crystal	method	remark	result
interface of Al0.875Ga0.125As0.3125Sb0.6875 with Hg0.375Mg0.625S0.4375Se0.5625, pseudomorphic on InP(001)	ML-HSE06 with spin–orbit coupling	this method failed a lab check	valence band step from Hg0.375Mg0.625S0.4375Se0.5625 to Al0.875Ga0.125As0.3125Sb0.6875 1.51 eV
interface of Ge with GaP0.0625As0.9375, pseudomorphic on AlAs0.8125P0.1875(001)	ML-HSE06 with spin–orbit coupling	this method failed a lab check	valence band step from GaAs0.9375P0.0625 to Ge 0.63 eV
interface of In0.5Al0.1875Ga0.3125As with In0.375Ga0.625As0.375Sb0.625, pseudomorphic on InP0.8125Sb0.1875(001)	ML-HSE06 with spin–orbit coupling	this method failed a lab check	valence band step from In0.375Ga0.625As0.375Sb0.625 to In0.5Al0.1875Ga0.3125As -0.55 eV
interface of Cd0.8125Zn0.1875S with In0.375Al0.625As0.8125Sb0.1875, pseudomorphic on GaSb(001)	ML-HSE06 with spin–orbit coupling	this method failed a lab check	valence band step from In0.375Al0.625As0.8125Sb0.1875 to Zn0.1875Cd0.8125S -1.19 eV
InAs0.375P0.625/In0.8125Al0.1875As on In0.875Al0.125As(110)	ML-HSE06 with spin–orbit coupling	this method failed a lab check	valence band step from In0.8125Al0.1875As to InAs0.375P0.625 -0.12 eV
interface of In0.375Ga0.625As0.875Sb0.125 with In0.625Al0.25Ga0.125As0.8125P0.1875, pseudomorphic on GaP(001)	ML-HSE06 with spin–orbit coupling	this method failed a lab check	valence band step from In0.625Al0.25Ga0.125As0.8125P0.1875 to In0.375Ga0.625As0.875Sb0.125 0.41 eV
interface of Ga0.1875Al0.8125As with GaP0.125As0.875, pseudomorphic on In0.5Al0.5P(110)	ML-HSE06 with spin–orbit coupling	this method failed a lab check	valence band step from GaAs0.875P0.125 to Al0.8125Ga0.1875As -0.44 eV
interface of Hg0.25Zn0.625Mg0.125Se with Ga0.0625Al0.9375P, pseudomorphic on InP(001)	ML-HSE06 with spin–orbit coupling	this method failed a lab check	valence band step from Al0.9375Ga0.0625P to Hg0.25Zn0.625Mg0.125Se -0.17 eV
interface of CdTe0.875Se0.125 with Mg0.4375Hg0.5625Te, pseudomorphic on CdTe(110)	ML-HSE06 with spin–orbit coupling	this method failed a lab check	valence band step from Hg0.5625Mg0.4375Te to CdSe0.125Te0.875 -0.05 eV
Zn0.25Cd0.75Se/Hg0.3125Cd0.1875Mg0.5Se on Zn0.5Cd0.5Te(001)	ML-HSE06 with spin–orbit coupling	this method failed a lab check	valence band step from Hg0.3125Cd0.1875Mg0.5Se to Zn0.25Cd0.75Se 0.16 eV
Al0.9375Ga0.0625As/In0.9375Ga0.0625P on Al0.875Ga0.125As(110)	ML-HSE06 with spin–orbit coupling	this method failed a lab check	valence band step from In0.9375Ga0.0625P to Al0.9375Ga0.0625As -0.26 eV
interface of Ga0.9375In0.0625As with GaSb0.0625As0.9375, pseudomorphic on AlAs(001)	ML-HSE06 with spin–orbit coupling	this method failed a lab check	valence band step from GaAs0.9375Sb0.0625 to In0.0625Ga0.9375As -0.08 eV
interface of In0.6875Al0.3125As0.0625Sb0.9375 with CdTe0.625S0.375, pseudomorphic on CdTe(001)	ML-HSE06 with spin–orbit coupling	this method failed a lab check	valence band step from CdS0.375Te0.625 to In0.6875Al0.3125As0.0625Sb0.9375 0.70 eV
interface of Mg0.125Zn0.875S with Al0.1875In0.8125P, pseudomorphic on InP(001)	ML-HSE06 with spin–orbit coupling	this method failed a lab check	valence band step from In0.8125Al0.1875P to Zn0.875Mg0.125S -0.65 eV
interface of GaSb0.5As0.5 with Al0.3125Ga0.6875As0.375Sb0.625, pseudomorphic on GaAs(001)	ML-HSE06 with spin–orbit coupling	this method failed a lab check	valence band step from Al0.3125Ga0.6875As0.375Sb0.625 to GaAs0.5Sb0.5 -0.02 eV
Al0.6875Ga0.3125As0.125P0.875/In0.4375Ga0.5625P on GaP(001)	ML-HSE06 with spin–orbit coupling	this method failed a lab check	valence band step from In0.4375Ga0.5625P to Al0.6875Ga0.3125As0.125P0.875 -0.46 eV
interface of Ge0.28125Si0.71875 with Ge, pseudomorphic on Si0.75Ge0.25(001)	ML-HSE06 with spin–orbit coupling	this method failed a lab check	valence band step from Ge to Si0.71875Ge0.28125 -0.76 eV
interface of In0.1875Ga0.8125As0.625Sb0.375 with CdSe0.4375S0.5625, pseudomorphic on GaAs(001)	ML-HSE06 with spin–orbit coupling	this method failed a lab check	valence band step from CdS0.5625Se0.4375 to In0.1875Ga0.8125As0.625Sb0.375 1.54 eV
interface of Ge0.4375Si0.5625 with Ge0.875Si0.125, pseudomorphic on Si0.0625Ge0.9375(001)	ML-HSE06 with spin–orbit coupling	this method failed a lab check	valence band step from Si0.125Ge0.875 to Si0.5625Ge0.4375 -0.24 eV
interface of Al0.8125In0.1875P with In0.25Al0.25Ga0.5As0.3125P0.6875, pseudomorphic on InP(001)	ML-HSE06 with spin–orbit coupling	this method failed a lab check	valence band step from In0.25Al0.25Ga0.5As0.3125P0.6875 to In0.1875Al0.8125P -0.36 eV
interface of Cd0.75Zn0.25Se with ZnTe0.5Se0.5, pseudomorphic on InP(001)	ML-HSE06 with spin–orbit coupling	this method failed a lab check	valence band step from ZnSe0.5Te0.5 to Zn0.25Cd0.75Se -0.49 eV
interface of In0.25Ga0.75As0.375Sb0.625 with In0.25Al0.75As0.3125P0.6875, pseudomorphic on In0.75Ga0.25P(001)	ML-HSE06 with spin–orbit coupling	this method failed a lab check	valence band step from In0.25Al0.75As0.3125P0.6875 to In0.25Ga0.75As0.375Sb0.625 1.34 eV
In0.1875Al0.4375Ga0.375N/ZnO on Al0.35Ga0.65N(10−10)	ML-HSE06 with spin–orbit coupling	this method failed a lab check	valence band step from ZnO to In0.1875Al0.4375Ga0.375N -0.20 eV
interface of AlSb with Al0.6875In0.3125As, pseudomorphic on InAs(001)	ML-HSE06 with spin–orbit coupling	this method failed a lab check	valence band step from In0.3125Al0.6875As to AlSb 0.37 eV
interface of In0.375Ga0.625As0.8125Sb0.1875 with InAs, pseudomorphic on GaSb(001)	ML-HSE06 with spin–orbit coupling	this method failed a lab check	valence band step from InAs to In0.375Ga0.625As0.8125Sb0.1875 0.31 eV
interface of Cd0.75Zn0.25Se with Ga0.375In0.625As, pseudomorphic on In0.375Al0.625As(110)	ML-HSE06 with spin–orbit coupling	this method failed a lab check	valence band step from In0.625Ga0.375As to Zn0.25Cd0.75Se -0.83 eV
In0.125Al0.8125Ga0.0625Sb/In0.4375Al0.5625As0.375P0.625 on GaAs(001)	ML-HSE06 with spin–orbit coupling	this method failed a lab check	valence band step from In0.4375Al0.5625As0.375P0.625 to In0.125Al0.8125Ga0.0625Sb 1.37 eV
In0.3125Al0.6875N/In0.3125Al0.5Ga0.1875N on AlN(0001)	ML-HSE06 with spin–orbit coupling	this method failed a lab check	valence band step from In0.3125Al0.5Ga0.1875N to In0.3125Al0.6875N -0.10 eV
Zn0.5625Cd0.4375S/In0.25Ga0.75As on GaAs(001)	ML-HSE06 with spin–orbit coupling	this method failed a lab check	valence band step from In0.25Ga0.75As to Zn0.5625Cd0.4375S -1.55 eV
Hg0.625Cd0.375S/In0.5625Al0.4375P on GaAs(001)	ML-HSE06 with spin–orbit coupling	this method failed a lab check	valence band step from In0.5625Al0.4375P to Hg0.625Cd0.375S -0.07 eV
interface of ZnTe0.9375S0.0625 with Al0.375In0.625As, pseudomorphic on GaAs(001)	ML-HSE06 with spin–orbit coupling	this method failed a lab check	valence band step from In0.625Al0.375As to ZnS0.0625Te0.9375 0.26 eV
interface of Cd0.3125Zn0.6875Se with Si0.875Ge0.03125Sn0.09375, pseudomorphic on Ge(110)	ML-HSE06 with spin–orbit coupling	this method failed a lab check	valence band step from Si0.875Ge0.03125Sn0.09375 to Zn0.6875Cd0.3125Se -0.95 eV